Estimates, from a fitted model

# ML-estimated bulk modulus B [GPa]
V12Co6H3C2O4 is 221
Ba2YCu2.91Ca0.09O6.85 is 110
AlGa2H9 is 10.6
InCo is 121
Ba3Pr2Ti2Mo3O19 is 88
CrVPd is 180
TaTi8Zr3 is 99
CuTi(SiO3)3 is 103
Ba6Cl2Ge2O8Zn is 57
SrGd2In2O7 is 148
ErFe4P12 is 154
SrFe2Sn2 is 58
Co2N6 is 107
Ta3Sn7Ru3Mo is 139
Mg0.962Al0.0882Sc0.0098Si0.94O2.989 is 154
Sn0.99Ba0.01O2 (P4_2/mnm) is 208
Mo3NZn3 is 206
Sr2Ti3Bi2O2 is 69
CaBCu2 is 76
CrSBr0.4I0.6 is 18.9
Yb2Si2Ru is 98
CoTeY is 92
Ga0.95Al0.05Sb is 56
K3Sb2I9 is 12.6